Rough figures, taken from calculations and perturbed at random

## HfZrO4 [Pc], V_O-V_Zr complex, an ordered alloy
approximate HSE06 results
remark: the host may rearrange around v_O–v_Zr(0); v_Zr(0) can rearrange into a lower defect; the host may rearrange around v_Zr(0); v_Zr can rearrange into a lower defect
binding energy in the neutral charge state: 6.13 eV

## 3C-SiC, vacancy left by a missing C atom adjacent to the O-on-C substitution
approximate HSE06 results
binding energy for O_C(0) + v_C(0) → O_C–v_C(0): 1.87 eV